Approximate values: calculated results with some random noise added.

With approximate HSE06+SOC, the electron barrier from the first layer into the second for the MgSe/ZnSe heterojunction, pseudomorphic on Hg0.0625Cd0.9375S(001) is -0.37 eV.
We consider the AlAs1−xPx (x = 0.625)/GaAs1−xPx (x = 0.4375) heterojunction, pseudomorphic on GaAs(001), for which the approximate HSE06+SOC electron barrier from the first layer into the second is 0.6 eV.
Approximate HSE06+SOC electron barrier from the first layer into the second for Si0.34375Ge0.65625/Si on Ge(001): about -0.91 eV.
For GaSb/Al0.8125Ga0.1875Sb on GaSb(001), the electron barrier from the first layer into the second at the approximate HSE06+SOC level of theory is 0.43 eV.
The approximate HSE06+SOC number for the electron barrier from the first layer into the second of the GaAs/In0.5Ga0.5As0.125P0.875 heterojunction, pseudomorphic on GaAs(001) is 0.14 eV.
Estimated electron barrier from the first layer into the second for the InxGa1−xAs (x = 0.4375)/In0.5625Ga0.4375As0.9375P0.0625 heterojunction, pseudomorphic on InP(001) (approximate HSE06+SOC): 0.1 eV.
Density functional theory with approximate HSE06+SOC puts the electron barrier from the first layer into the second for Ge/GaAs0.9375P0.0625 on Ge(110) (remark: this method failed a lab check: barrier for electrons) at -0.1 eV.
